# Output of a DFT surrogate for known or invented materials

Task: estimate the ML-r²SCAN result for monoclinic CoRbS3Sr (P21/m).
Answer: hole effective mass m_h* 3.4 mₑ

Q: What does ML-r²SCAN+rVV10 with HSE06 band edges give for CoAl(110) on TiO2(001) (anatase structure)?
A: The n-type Schottky barrier is 0.17 eV.

Q: What does ML-r²SCAN give for monoclinic AlAs4HfNi3ScTh (Pm)?
A: The estimated VBM–CBM gap is 0.00 eV.

Q: What does ML-HSE06 + SOC give for the InAlN (31.25% In)–In0.0625Al0.25Ga0.6875N heterointerface on a (0001) GaN substrate (remark: this method failed a lab check)?
A: The valence-band offset (In0.3125Al0.6875N minus In0.0625Al0.25Ga0.6875N) is 0.09 eV.

Q: What does ML-r²SCAN+rVV10 give for orthorhombic Au2La5Ni (Pbam)?
A: The estimated VBM–CBM gap is 0.00 eV.

Task: estimate the ML-r²SCAN result for BaPt2SnSb (I4/mmm).
Answer: room-temperature resistivity 28.0 μΩ cm

Q: What does ML-r²SCAN+rVV10 give for BeO(11-20) on top of WSe2(0001) (remark: this method failed a lab check)?
A: The interfacial work of separation is 0.34 J/m2.

Task: estimate the ML-r²SCAN result for a (101)-oriented surface of tetragonal HfRh2Ti (I4/mmm).
Answer: work function φ 3.64 eV

Task: estimate the ML-r²SCAN+rVV10 result for monoclinic Al15BC8S8 (C2).
Answer: bulk modulus 120 GPa

Task: estimate the ML-r²SCAN+rVV10 result for a (111)-oriented surface of triclinic Cl4Cs2I2PbSn (P1).
Answer: surface formation energy 0.21 J/m2

Q: What does ML-r²SCAN give for orthorhombic Au10Ba7Mg2 (Immm)?
A: The ω_p is 2.89 eV.

Q: What does ML-r²SCAN+rVV10 give for SnO2(100) on top of TaC(100) (remark: this method failed a lab check)?
A: The interfacial work of separation is 1.95 J/m2.

Task: estimate the ML-r²SCAN result for Hf4TiGa4PdRu6 (R3).
Answer: room-temperature resistivity 40.1 μΩ cm

Task: estimate the ML-r²SCAN+rVV10 result for a-Ta0.41Sr0.41Hf0.18O1.79 (remark: a learned potential made the glass).
Answer: modulus of elasticity in tension 77 GPa

Q: What does ML-HSE06 + SOC give for Al0.75Ga0.25As/AlAs on GaAs0.75P0.25(001) (remark: this method failed a lab check)?
A: The conduction-band offset (AlAs minus Al0.75Ga0.25As) is -0.15 eV.

Q: What does ML-r²SCAN give for FrKAlNi (Cmcm)?
A: The estimated VBM–CBM gap is 0.00 eV.

Q: What does ML-r²SCAN give for crystalline AgTc on amorphous HfO2 with 7 O/nm² between them (remark: a learned potential made the glass)?
A: The rigid work of separation is 2.50 J/m2.

Q: What does ML-r²SCAN+rVV10 with HSE06 band edges give for a film of Th2N2Te(102) on ZnSb(100)?
A: The valence-band offset (Th2N2Te minus ZnSb) is -0.30 eV.

Q: What does ML-r²SCAN give for MgTm5Sb3 (P63/mcm)?
A: The formation energy is -0.84 eV atom⁻¹.

Q: What does an ML model of the study of a defect (r²SCAN, against HSE06's band edges) give for the Si interstitial (Si(i)) in orthorhombic O4SnZr (Cmmm) (remark: further charges may be stable)?
A: The ΔH_f of the defect at E_F = E_VBM + E_g/2 in its most favorable growth limit is 0.33 eV.

Task: estimate the ML-r²SCAN result for a neutral vacancy on the Ni sublattice (V(Ni)) in orthorhombic BaNi3 (Pbcm) (Ni-rich).
Answer: defect formation energy 0.41 eV

Task: estimate the ML-r²SCAN+rVV10 result for 1L-antimonene supported on HfN(100).
Answer: unrelaxed W_sep 1.75 J/m2

Q: What does ML-r²SCAN+rVV10 give for Sr16Ge3As2Te7 (P1)?
A: The bulk modulus is 34.4 GPa.

Task: estimate the ML-HSE06 result for monoclinic MnO5PV (C2/c).
Answer: estimated VBM–CBM gap 2.72 eV